# Learned estimates of DFT results for known or invented materials

With ML-r2SCAN+rVV10, we obtain for CsNb3SnSb2 (C2/m) a shear modulus of 20.5 GPa.